Machine-learning estimates, not calculations

estimated r2SCAN+rVV10 gives Fm-3m KH(110) on Pnnm InS(100) a work of separation of 0.88 J/m².

estimated r2SCAN+rVV10 gives Y(0001) on TiN(110) (rock salt type) (remark: this method has passed no lab check, and failed one on pairs that react) a work of separation of 3.68 J/m².

estimated r2SCAN+rVV10 gives the A15 W(110)/WN(0001) interface a work of separation of 6.62 J/m².

estimated r2SCAN+rVV10 gives the PrMg2(110)/CoO(100) interface (remark: this method failed a lab check: work of separation) a work of separation of 1.68 J/m².

estimated r2SCAN+rVV10 predicts that the YPd3(111)/BiTaO4(010) interface (remark: this method failed a lab check: work of separation) has a work of separation of 1.8 J/m².

estimated r2SCAN+rVV10 gives the BAs(100)/SiO2(001) [I-42d] interface a work of separation of 1.82 J/m².

estimated r2SCAN+rVV10 predicts that the ScNi2(100)/BAsO4(100) interface (remark: this method failed a lab check: work of separation) has a work of separation of 2.49 J/m².

estimated r2SCAN+rVV10 gives the NbP(001)/SrWO4(001) interface (remark: this method failed a lab check: work of separation) a work of separation of 1.59 J/m².

estimated r2SCAN+rVV10 gives the Hf3AlN(010)/RbHgF3(110) interface (remark: this method failed a lab check: work of separation) a work of separation of 4.09 J/m².

estimated r2SCAN+rVV10 gives the Fe(100)/BaNb4O6(001) interface a work of separation of 3 J/m².

estimated r2SCAN+rVV10 gives the TaRu(101)/Na(100) interface a work of separation of 1.41 J/m².

estimated r2SCAN+rVV10 gives Ir(001) on MoO3(100) (molybdite type) (remark: this method failed a lab check: a work of adhesion's change between two substrates) a work of separation of 1.18 J/m².

estimated r2SCAN+rVV10 predicts that the Ni2Si(100)/Ar(110) interface (remark: this method failed a lab check: work of separation) has a work of separation of 0.22 J/m².

estimated r2SCAN+rVV10 predicts that the V3Ge(110)/BaPd(010) interface has a work of separation of 1.77 J/m².

estimated r2SCAN+rVV10 predicts that Fd-3m LiGa(111) on Cmcm ZrSi2(010) has a work of separation of 1.9 J/m².

estimated r2SCAN+rVV10 gives the NbPd3(001)/InTe(100) interface a work of separation of 2.13 J/m².